Estimated by a model fitted to DFT

* Si, pair made of interstitial Cr and interstitial Ni (Cr_i–Ni_i): ML-HSE06 pairing energy (Cr_i^{×} + Ni_i^{×} → (Cr_i–Ni_i)^{×}, energy released on pairing) 0.3 eV